Neural-network predictions (not calculations)

With ML-r²SCAN+rVV10, we obtain for C18H18CoY4O6 (P-1) a longitudinal acoustic velocity of 4.51 km/s.
With ML-r²SCAN+rVV10, we obtain for C2/m Ni3Sn4 (001) grown on Pm-3m thorium monotelluride (110) a work function difference (film minus the substrate) of 1.76 eV.
With ML-r²SCAN, we obtain for CaAcZn13Pd (P4/mmm) a reflectance (λ = 650 nm) of 70.6 %.
Calculations on Sr2RhGe (R3m) with ML-r²SCAN+rVV10 yield an unscreened plasma energy (minimum over polarisation directions) of 2.04 eV.